Predictions of a model fitted to DFT for known or invented materials:

[ML-r2SCAN with HSE06 band edges] PtPb4–Si(111) interface (remark: this method failed a lab check): barrier height ΦBn = 0.70 eV
[ML-r2SCAN with HSE06 band edges] RhBi2–ZnO(10-10) interface (remark: this method failed a lab check): barrier height ΦBn = 0.06 eV
[ML-r2SCAN with HSE06 band edges] ZrZn2–H-terminated diamond(111) interface (remark: this method failed a lab check): barrier height ΦBn = 4.72 eV
[ML-r2SCAN with HSE06 band edges] Ca3Au–c-BN(110) interface (remark: this method failed a lab check): barrier height ΦBn = 2.03 eV